Q: What does ML-DFT (r2SCAN) give for SiTa2S7 (Aem2) (calculated at 300 K)?
A: The lattice thermal conductivity κ_pure of isotopically pure material is 5.2 W/mK.

Q: What does ML-r2SCAN+rVV10 give for a neutral missing sulfur atom in Sr7Cd4As4S5 (R-3m) (S-rich conditions)?
A: The defect formation enthalpy ΔHf is 5.46 eV.

Q: What does ML-r2SCAN+rVV10 give for cubic Laves phase PrPt2(100) grown on antifluorite Na2Te(110) (remark: this method failed a lab check)?
A: The interface separation energy is 1.08 J m⁻².

Task: estimate the ML-DFT (r2SCAN) result for TiSe deposited on CdS(000-1).
Answer: interface energy -0.39 J m⁻²

Q: What does ML-DFT (r2SCAN) give for Ti6Sb2S (P-62m)?
A: The predicted energy band gap is 0.00 eV.

Task: estimate the ML-r2SCAN+rVV10 result for Nb2RhSe6 (C2/m).
Answer: heat of formation -0.80 eV atom⁻¹

Q: What does ML-DFT (r2SCAN) give for NaPrF4 (Pnma)?
A: The static εr is 9.3.

Task: estimate the ML-DFT (PBEsol) result for LaSc8In6Au2 (Cmme).
Answer: shear modulus 35.9 GPa

Task: estimate the ML-DFT (r2SCAN) result for W3BeB5 (Cmcm).
Answer: shear modulus 218 GPa

Q: What does ML-DFT (r2SCAN) give for WHf8Zr12Nb6N27 (Fm-3m)?
A: The heat of formation is -1.68 eV atom⁻¹.

Q: What does ML-HSE06 with spin–orbit coupling give for the CdS0.1875Se0.8125/In0.8125Al0.0625Ga0.125As heterojunction on a (001) InP0.625Sb0.375 substrate (remark: this method failed a lab check)?
A: The VBO (CdS0.1875Se0.8125 relative to In0.8125Al0.0625Ga0.125As) is -0.86 eV.

Q: What does ML-HSE06 with spin–orbit coupling give for In0.25Ga0.75As0.75Sb0.25/In0.375Al0.5Ga0.125As on InP(001) (remark: this method failed a lab check)?
A: The VBO (In0.25Ga0.75As0.75Sb0.25 relative to In0.375Al0.5Ga0.125As) is 0.50 eV.

Task: estimate the ML model of a dielectric-dependent hybrid with spin–orbit coupling result for the BiScO3/La0.5Y0.5Al0.25Sc0.75O3 heterojunction on a (001) SrZrO3 substrate (remark: this method failed a lab check).
Answer: CBO (La0.5Y0.5Al0.25Sc0.75O3 relative to BiScO3) 1.97 eV

Task: estimate the ML-r2SCAN with HSE06 band edges result for Y5Sn3 on AlN(10-10) (remark: this method failed a lab check).
Answer: Schottky barrier Φn 2.34 eV

Q: What does ML-DFT (r2SCAN) give for As and Cr on each other's sites in Cr3Sb2As (P1) (charge: 0)?
A: The ΔE for site exchange of a nearby atom pair is 3.08 eV.

Q: What does an ML model of the study of adsorption in HSE06 (starting from r2SCAN's structures) give for the (103) surface of VNi2Si2 (I4/mmm)?
A: The DFT-HSE06 adsorption energy of atomic hydrogen is -0.42 eV.